Machine-learning estimates, not calculations

wurtzite GaN (P63mc), Si in place of one N atom beside a Fe_Ga substitution; ML-predicted HSE06; neutral complex dissociation energy 0.96 eV
beta-Si3N4, S substituting for N paired with interstitial H; ML-estimated HSE06 (remark: shallow levels aren't counted); 0/-2 level relative to the VBM 5.2 eV
monoclinic ZrO2 (P21/c), F_O-Cu_i pair; estimated HSE06; binding energy (positive if they attract) (F_O(+1) + Cu_i(+1) → F_O–Cu_i(+2)) -0.07 eV
theta-Al2O3, Zn on Al's site next to a vacancy of O; surrogate HSE06; binding energy (positive if they attract) (Zn_Al(-1) + v_O(+2) → Zn_Al–v_O(+1)) 1.78 eV
zinc-blende GaAs, As at an interstitial site and Ni at an interstitial site side by side; estimated HSE06 (remark: shallow levels aren't counted); thermodynamic +1/0 level above the valence band 0.7 eV
bulk 2H-WS2, nearest-neighbor pair of a sodium interstitial and fluorine on the sulfur site; surrogate HSE06 (remark: shallow levels aren't counted); ε(+1/0) above the valence band maximum 0.72 eV
zinc-blende InP (F-43m), nearest-neighbor pair of an O atom occupying a P site and Be at an In site; estimated HSE06; charge-conserving binding energy for Be_In(-1) + O_P(+1) → Be_In–O_P(0) 0.7 eV
C (Fd-3m), complex of an extra N atom between lattice sites and an extra Be atom between lattice sites at nearest-neighbour separation; ML-estimated HSE06; binding energy (positive if they attract) (between neutral defects) 4.09 eV
diamond cubic Si, Cl_Si-Ga_Si pair; surrogate HSE06 (remark: shallow levels aren't counted); position of the +2/+1 level above the VBM 0.65 eV
monoclinic HfO2 (P21/c), Li_Hf substitution next to a Sr_Hf substitution; estimated HSE06; binding energy in the neutral charge state 1.71 eV
β-Ga2O3, N at an interstitial site as a nearest neighbour of the Mo_Ga substitutional defect; surrogate HSE06; binding energy (positive if they attract) (Mo_Ga(+1) + N_i(+1) → Mo_Ga–N_i(+2)) 0.46 eV
2H-MoS2 (P63/mmc), Ta_Mo-N_i pair; estimated HSE06; binding energy for Ta_Mo(-1) + N_i(0) → Ta_Mo–N_i(-1) 0.21 eV
4H-SiC (P63mc), carbon on the silicon site paired with zinc at a silicon site; ML-HSE06; pair binding energy (C_Si(0) + Zn_Si(+1) → C_Si–Zn_Si(+1)) 0.37 eV
rhombohedral perovskite LaAlO3, boron on the aluminum site beside a boron atom occupying an aluminum site; surrogate HSE06; binding energy with pair and constituents neutral 0.19 eV
zinc-blende SiGe, S occupying one Ge site and Sb substituting for Si on neighbouring sites, an ordered alloy; ML-estimated HSE06 (remark: shallow levels aren't counted); ε(+1/0) above the valence band maximum 1.04 eV
crystalline InGaZnO4, with Ga and Zn ordered in rows, Cd on Ga's site next to Zr on Zn's site; surrogate HSE06 (remark: shallow levels aren't counted); ε(+2/+1) referenced to the valence band edge 0.05 eV
NiSi2 (Fm-3m), Ni-site S with an adjacent Ni vacancy, fluorite-type; estimated r2SCAN; kinetic barrier to long-range diffusion 2.65 eV
rutile GeO2, Pd in interstitial configuration, q = +2; ML-HSE06; activation energy for migration 0.93 eV
wurtzite BeO, complex of C at a site normally held by O and one Zn atom in place of a host Be atom at nearest-neighbour separation; surrogate HSE06 (remark: shallow levels aren't counted); depth of the -2/-4 level below the CBM 0.09 eV
wurtzite ZnO, nearest-neighbour configuration of P occupying one Zn site and B on the Zn sublattice; ML-HSE06 (remark: shallow levels aren't counted); +4/+2 thermodynamic level (from VBM) 1.37 eV
bulk hexagonal BN, Cl replacing a N atom next to Si at a B site; ML-predicted HSE06; E_B (neutral) 2.2 eV
wurtzite AlN, vacancy-mediated P_N (V_N partner), q = +3; ML-r2SCAN; migration barrier 3.2 eV
germanium, Sn_Ge + V_Ge complex [0]; ML-r2SCAN; activation energy for migration 1.07 eV
zinc-blende GaP, Al_Ga-In_Ga complex; estimated HSE06; charge-conserving binding energy for Al_Ga(0) + In_Ga(0) → Al_Ga–In_Ga(0) 0.02 eV
ZnSe (F-43m), Be in interstitial configuration with charge +2, zinc-blende; ML-r2SCAN; rate-limiting migration barrier 0.69 eV
rock-salt MgO, Li on Mg's site next to Re on Mg's site; ML-estimated HSE06; binding energy in the neutral charge state 5.06 eV
rutile SnO2, La on the Sn sublattice paired with the F_O substitutional defect at nearest-neighbour distance; surrogate HSE06 (remark: shallow levels aren't counted); +2/+1 level, VBM-referenced 0.08 eV
TaC, vacancy-mediated Ga_Ta (V_Ta partner), rock-salt; ML-r2SCAN; diffusion barrier 4.7 eV
Hf0.5Zr0.5O2 in hafnia's polar orthorhombic form, with Hf and Zr in alternate (001) planes, Cd atom occupying a Hf site beside C replacing an O atom; surrogate HSE06 (remark: shallow levels aren't counted); CBM-referenced depth of ε(0/-2) 1.96 eV
zinc-blende ZnTe, H_i carrying total charge -1; surrogate r2SCAN; migration barrier 0.88 eV